Rough figures, taken from calculations and perturbed at random

Within approximate HSE06, the H_i–Sc_Hf complex in ordered Hf0.5Zr0.5O2 (Pc, No. 7) (chemically ordered alloy) is found to have a binding energy (positive if they attract) (Sc_Hf(-1) + H_i(-1) → Sc_Hf–H_i(-2)) of 0.11 eV.